Estimates for ideal, clean interfaces

Within estimated r²SCAN+rVV10, a film of TiSe(101̄0) [P6₃/mmc] on TaIr₃(100) [Pm3̄m] is found to have a work of separation of 3.2 J m-2.
Within estimated r²SCAN+rVV10, a film of ScNi₂(111) [Fd3̄m] on CuAl₂(110) [I4/mcm] is found to have a work of separation of 4.4 J m-2.
a film of LaCuO₃(112̄0) [R3̄c] on Pd₄Se(001) [P4̄2₁c] was studied in estimated r²SCAN+rVV10, where its work of separation equals 1.9 J m-2.
Within estimated r²SCAN+rVV10, a film of VN(100) [Fm3̄m] on Cu₃NbSe₄(100) [P4̄3m] (remark: this method failed a lab check: work of separation) is found to have a work of separation of 1 J m-2.
Within estimated r²SCAN+rVV10, SrO(001) covered by Be(0001) (remark: this method failed a lab check: a work of adhesion's change between two substrates) is found to have a work of separation of 0.8 J m-2.
a film of Cu(111) [Fm3̄m] on LaP(100) [Fm3̄m] was studied in estimated r²SCAN+rVV10 (remark: this method failed a lab check: work of separation), where its work of separation equals 1.8 J m-2.
R-3m RbLuS2(0001) on P63mc CdBr2(0001) was studied in estimated r²SCAN+rVV10, where its work of separation equals 0.2 J m-2.
Within estimated r²SCAN+rVV10, a film of TiRu(111) [Pm3̄m] on ZnO(101̄0) [P6₃mc] (remark: this method failed a lab check: work of separation) is found to have a work of separation of 2.8 J m-2.
Pm-3m YMg(100) on P21212 Pd7Se4(010) was studied in estimated r²SCAN+rVV10, where its work of separation equals 4.1 J m-2.
P21/m HfTe3(001) on C2/m ZnV2O6(10-1) was studied in estimated r²SCAN+rVV10 (remark: this method failed a lab check: work of separation), where its work of separation equals 0.3 J m-2.
Within estimated r²SCAN+rVV10, a film of CsAu(100) [Pm3̄m] on MgO(100) [Fm3̄m] is found to have a work of separation of 0.4 J m-2.
Within estimated r²SCAN+rVV10, Pb(001) on W2C(101) (ζ-Fe2N structure) (remark: this method has passed no lab check, and failed one on pairs that react) is found to have a work of separation of 2 J m-2.
Within estimated r²SCAN+rVV10, a film of Rb₂Se(110) [Fm3̄m] on SmSF(001) [P4/nmm] is found to have a work of separation of 0.4 J m-2.
Within estimated r²SCAN+rVV10, Fm-3m NdS(100) on Cmmm Nb5B6(010) is found to have a work of separation of 2.2 J m-2.
Within estimated r²SCAN+rVV10, a film of IrGe(011) [Pnma] on Ga₂Te₅(100) [I4/m] (remark: this method failed a lab check: work of separation) is found to have a work of separation of 0.8 J m-2.
Within estimated r²SCAN+rVV10, a film of Y₅Ge₃(0001) [P6₃/mcm] on WN(0001) [P6̄m2] is found to have a work of separation of 4.5 J m-2.
Within estimated r²SCAN+rVV10, a film of HgCdO₂(111̄) [C2/m] on TiS₂(0001) [P3̄m1] is found to have a work of separation of 0.5 J m-2.
Within estimated r²SCAN+rVV10, a film of AlAs(110) [F4̄3m] on La₂Si₂O₇(011) [P2₁/c] is found to have a work of separation of 1 J m-2.
Within estimated r²SCAN+rVV10, Pm-3m TmAu(100) on P-3m1 Ta2C(0001) is found to have a work of separation of 3.7 J m-2.
C2/m CuNbO3(110) on I41/amd ScVO4(101) was studied in estimated r²SCAN+rVV10, where its work of separation equals 1 J m-2.
Within estimated r²SCAN+rVV10, a film of Cu₂GeS₃(010) [Cc] on ZnGeP₂(110) [I4̄2d] is found to have a work of separation of 1.7 J m-2.
a film of CuGaSe₂(101) [I4̄2d] on SrF₂(110) [Fm3̄m] was studied in estimated r²SCAN+rVV10, where its work of separation equals 0.3 J m-2.
a film of Bi₂Ru₂O₇(100) [Fd3̄m] on BaPd(010) [Cmcm] was studied in estimated r²SCAN+rVV10, where its work of separation equals 2.2 J m-2.
Within estimated r²SCAN+rVV10, Au(001) on GaN(11−20) (wurtzite structure) (remark: this method failed its lab check) is found to have a work of separation of 1.5 J m-2.